Approximate values from a learned model for materials that may not exist (not first-principles results).

- cubic La₄PdAu₃ (P4̄3m, No. 215): ML-r²SCAN estimated band gap 0.0 eV